* Hf4NiSc3 in P4/mmm: ML-r2SCAN volume-normalized absorption cross section of a small nanosphere in water (400–700 nm) 17.5 μm²/μm³